# Surrogate-model predictions for possibly hypothetical materials

At the ML-r2SCAN+rVV10 with HSE06 band edges level, tetragonal KInTe$_{2}$ (100) covered by fcc Cu (100) (remark: this method failed a lab check) shows a Schottky barrier height for electrons of 0.11 eV. At the ML-r2SCAN+rVV10 level, NiSbSe$_{4}$ in P2/m, monoclinic shows an E$_{form}$ of -0.25 eV atom⁻¹. According to ML-HSE06 hybrid DFT, Se replacing F in F24 K1 Os4 Rb7 in P-3m1 (remark: further charges may be stable) has a (0/-) charge transition level above the VBM of 1.88 eV. At the ML-r2SCAN+rVV10 with HSE06 band edges level, cubic YN (100) on a tetragonal Cu$_{2}$HgSiTe$_{4}$ (001) substrate shows a VBM of YN relative to Cu$_{2}$HgSiTe$_{4}$ of -0.37 eV.